## ClCu₂O₄P [C2/c], chlorine interstitial migration, ion charge: -1, path: the easiest
ML-r2SCAN on a learned potential's paths results
migration barrier: 0.16 eV